# Surrogate-model predictions for materials that may not exist (not first-principles results)

Q: What does ML-DFT-r2SCAN give for the La-Ni-Ir compound La2NiIr2 [No. 71]?
A: The bulk modulus B is 119 GPa.

Q: What does ML-DFT-r2SCAN give for a Ca2TeMgO6(010) slab [No. 36] (from the bulk band edges)?
A: The IP is 7.18 eV.

Q: What does ML-DFT-HSE06 give for a Mn substitutional on Ga in gallium oxide (Ga2O3) [No. 12] (remark: further charges may be stable)?
A: The ε(+1/0) − Ev is 1.90 eV.

Q: What does ML-DFT-r2SCAN give for AgGaSiSe4 [No. 82]?
A: The G-modulus is 19.3 GPa.

Q: What does ML-DFT-r2SCAN give for AgCd15O8Te8 [No. 5]?
A: The predicted energy gap is 0.00 eV.

Q: What does ML-DFT-r2SCAN give for the Zr-Mo compound Zr5Mo [No. 123]?
A: The electrical resistivity at 300 K is 62 μΩ·cm.

Task: estimate the ML model of the study of a defect (r2SCAN, against HSE06's band edges, with one trapped carrier's self-interaction removed) result for P on S's site in ZnBeS2 [Pna21] (remark: further charges may be stable).
Answer: defect formation energy E_f (EF at midgap, most favorable chemical potentials) 0.51 eV

Q: What does ML-r2SCAN+rVV10 with HSE06 band edges give for a Sr(0001)/Ca2SnO4(101) Schottky contact (remark: this method failed a lab check)?
A: The n-type Schottky barrier height is 0.34 eV.

Task: estimate the ML-DFT-r2SCAN result for the (101) surface of strontium scandium oxide (Sr2Sc2O5) [No. 74].
Answer: IP 4.52 eV

Task: estimate the ML-DFT-r2SCAN result for samarium ruthenium iodide (Sm3RuI7) [No. 36].
Answer: αV/3 at 300 K 19.4 ×10⁻⁶ K⁻¹

Task: estimate the ML-r2SCAN+rVV10 result for ZnInSe [Pmm2].
Answer: predicted energy gap 0.00 eV

Q: What does ML-r2SCAN+rVV10 give for the (110) surface of CdZn2TeSe2 [Cmc21]?
A: The γ_surf is 0.42 J/m².